Predictions of a model fitted to DFT for materials that may not exist (not first-principles results):

Within ML-r2SCAN+rVV10 shifted to the HSE06 gap, Ag1 Cl6 V1 (R-3) is found to have a long-wavelength birefringence of 0.21.

Cr3 O20 Sb2 Sc4 (P-1) was studied in ML-r2SCAN+rVV10 shifted to the HSE06 gap, where its long-wavelength birefringence equals 0.07.

Ac1 F1 Te1 (P4/nmm) was studied in ML-r2SCAN shifted to the HSE06 gap, where its long-wavelength birefringence equals 0.15.

Co3 O6 Tl2 (C2) was studied in ML-r2SCAN+U shifted to the HSE06 gap, where its long-wavelength birefringence equals 0.16.

Within ML-r2SCAN+rVV10 shifted to the HSE06 gap, Br1 K1 S2 Zn1 (Cmme) is found to have a long-wavelength birefringence of 0.18.

Cs1 I4 Na2 Rb1 (P2/m) was studied in ML-r2SCAN shifted to the HSE06 gap + SOC, where its long-wavelength birefringence equals 0.009.

Within ML-r2SCAN+rVV10 shifted to the HSE06 gap, As3 Rb4 Sb9 Se20 (I-4) is found to have a long-wavelength birefringence of 0.20.

Within ML-r2SCAN shifted to the HSE06 gap, K2 O12 Sr1 V4 (I-4) is found to have a long-wavelength birefringence of 0.05.

Sr7Pt(NdO3)6 (R-3) was studied in ML-r2SCAN shifted to the HSE06 gap, where its long-wavelength birefringence equals 0.022.

Within ML-r2SCAN shifted to the HSE06 gap, Au1 O4 Sb1 (P2_1/m) is found to have a long-wavelength birefringence of 0.3.

Within ML-r2SCAN+U shifted to the HSE06 gap, Ba3 F24 Pb1 Si1 W3 (P1) is found to have a long-wavelength birefringence of 0.020.

Within ML-r2SCAN shifted to the HSE06 gap, Ni1 S2 Sc1 (Ibam) is found to have a long-wavelength birefringence of 0.5.

Ag1 Br1 Te2 (P2_1/c) was studied in ML-r2SCAN+rVV10 shifted to the HSE06 gap, where its long-wavelength birefringence equals 0.5.

Within ML-r2SCAN+rVV10 shifted to the HSE06 gap, Ce1 Cs2 Pt3 Se6 (Fmmm) is found to have a long-wavelength birefringence of 0.3.

Within ML-r2SCAN+rVV10 shifted to the HSE06 gap, Be1 Cl5 Rb3 (I4/mcm) is found to have a long-wavelength birefringence of 0.003.

Within ML-r2SCAN+rVV10 shifted to the HSE06 gap, Cs1 Hg1 I6 Pd1 Rb1 (I4/mmm) is found to have a long-wavelength birefringence of 0.6.